Estimates, from a fitted model

ML-estimated volume per atom [Å³]
Rb₂CuBi: 37
cubic BaTi₀.₉₂Sn₀.₀₈O₃ [Pm3̄m]: 12.8
Ca₅B₃Se₉F: 23
NaTbV4O12: 13.8
AlPH8Cl3O3: 13.9
InPH₈Cl₃F₅: 14.3
K₃N₆CO₁₂: 14.0
VSi₇O₅: 14.9
EuI₄KO₁₂: 16.1
Nd₃CuGeN₇: 13.8
KLiSiSO₆: 12.2
MoC3S2Br7O [Pc]: 26
ZnH4P2O8: 10.1
DyGe₂Ru₂: 17.4
Na₃B₈Sb₉O₂₇: 13.5
CdAgSBr: 25
Nd4P3: 25
C6H8PO4S: 10.5
Rb₂TaAgSe₄: 33
Cs₂TeGeBr₆: 37
Na₂Li₅Gd₀.₀₁Sn₃.₉₉: 21
Na₂W₃O₁₀: 12.9
Eu₁₆B₄Br₂₃: 31
Ca₂YMo₂AsO₁₂: 12.8